Source of all values: a machine-learned model estimating the named method's output, not calculations or measurements. Some random noise has been added.

Note that the estimated r2SCAN interface segregation energy (referenced to the dopant inside the semiconductor, negative if the best interface site attracts it) for a single Bi atom replacing Si at the boundary between SiGe(001) and a film of GdSi (FeB type) (remark: an idealized interface) is about -2.5 eV.
Result for one Cu atom in an interstitial position attached to a dopant-vacancy complex of composition Be3V in Si (Fd-3m), estimated HSE06 level, trapping energy (energy released when the neutral cluster binds one more neutral interstitial): about 2.4 eV.
Estimated r2SCAN+rVV10 work of separation (relaxed separated slabs minus the joined interface, per unit area, with the impurity on its preferred side) for a layer of RuAl(110) on a substrate of orthorhombic perovskite-type YAlO3(100) with N at a dose of 2.6e14 cm^-2 sandwiched between them (remark: this method failed a lab check: a work of adhesion's change between two substrates): 1.7 J/m2.
The estimated r2SCAN prediction for the segregation energy (minimum dopant energy over interface sites minus its energy within the semiconductor) of a single Na interstitial at the interface that SiGe(001) forms with Yb (remark: an idealized interface) is -2.0 eV.
Note that the estimated r2SCAN+rVV10 relaxed work of separation (cost per unit area of detaching the film, with the impurity on the more favourable face) for the Ni(001)-on-delafossite-type PtCoO2(01-12) interface carrying 1.4e15 S atoms per square centimetre (remark: this method has passed no lab check, and failed one on pairs that react) is about 1.2 J/m².
Density functional theory with estimated r2SCAN+rVV10 puts the relaxed adhesion energy (work per area to split the interface, minimized over which surface keeps the impurity) for the interface between Os(0001) and rutile-type TiO2(100) containing C at an areal density of 13.3 nm^-2 (remark: this method failed a lab check: a work of adhesion's change between two substrates) at 1.0 J/m2.
The short answer is that the estimated r2SCAN film-substrate work of separation (including relaxation, with the impurity remaining on the surface where it is more stable) for the Mo(110)/Mo2N(001) (anti-anatase structure) stack with F at a coverage of 2/3 ML between the layers (remark: not checked against measurements) is 1.1 J/m2.
The entry for a defect pair in silicon with an interstitial Ta atom next to a single Hf interstitial records the estimated HSE06 binding energy (cost of moving the two defects far apart, all species neutral) as 1.55 eV.
For Cl substituting for O and H occupying one O site side by side in La2O3 (P-3m1), the pair dissociation energy (energy needed to split the neutral pair into isolated neutral defects) at the estimated HSE06 level of theory is 2.2 eV.
The estimated HSE06 functional places the defect-pair binding energy (all species neutral, positive for attraction) for an extra Pd atom between lattice sites and the Bi-on-O substitution on neighbouring sites in bixbyite In2O3 at 2.46 eV.
For the C_i defect with a single Zn atom replacing Si as its nearest neighbour in SiGe, the estimated HSE06 neutral-pair binding energy (positive when the pair is more stable than its separate neutral parts) is 1.38 eV.
For a system consisting of a single S interstitial adjacent to the Ga_Si substitutional defect in SiGe, ordered as zinc blende (the real alloy is random), the estimated HSE06 pair dissociation energy (energy needed to split the neutral pair into isolated neutral defects) is 0.41 eV.
Estimated HSE06 binding energy (separated minus paired, all defects neutral) for the nearest-neighbour pair of an extra Pd atom between lattice sites and interstitial Cu in zinc-blende CdTe: 0.4 eV.
The film-substrate work of separation (including relaxation, with the impurity remaining on the surface where it is more stable) obtained with estimated r2SCAN for CuZn(110) on MgO(110) (rock salt structure) with 9.4 B atoms per square nanometre between them (remark: not checked against measurements) is about 1.9 J/m².
With estimated r2SCAN, the dopant segregation energy for YPt3 (relaxed from COD 1537937) on Ge(001) with the Ru interstitial at the interface (remark: an idealized interface) is -1.2 eV.
For a layer of In(101) on a substrate of MoSi-ended Mo3Si(001) (A15 structure) with Cr impurities at 1.3e15 cm⁻² sandwiched between them (remark: this method has passed no lab check, and failed one on pairs that react), the estimated r2SCAN+rVV10 film-substrate work of separation (including relaxation, with the impurity remaining on the surface where it is more stable) is 3.4 J/m2.
